Estimates from a network trained on simulations for materials that may not exist (not first-principles results):

ML-DFT-r2SCAN run on Pt4AgAu3 (space group P2/m) finished: Poisson's ratio (μ) = 0.392
ML-r²SCAN+U run on Zn14Cr4Ge9Cl2O37 (space group I-42d) finished: vibrational free energy at 100 K = 67.7 meV/atom
ML-r²SCAN+U run on Lu₂Hf₂Zn₄Fe₂NiO₁₅ (space group #62) finished: effective electron mass in the c direction = 19.3 m0
ML-DFT-r2SCAN run on Ra₂HfTiO₆ (space group #99) finished: vibrational free energy at 600 K = -84 meV/atom
ML-DFT-r2SCAN run on NbNi5 (space group Cmmm) finished: Debye temperature (ΘD) = 464 K
ML-DFT-r2SCAN run on Hf₃Sn₄ (space group #12) finished: ε2 at 5 eV excluding the intraband (Drude) term = 11.9
ML-DFT-r2SCAN run on CaAu₂Cu (space group #186) finished: opaque-surface solar absorptance α_sol = 31.5 %
ML-DFT-r2SCAN run on V₄PdSb (space group #11) finished: figure of merit ρλ along the optimal transport axis = 17.7 ×10⁻¹⁶ Ω m²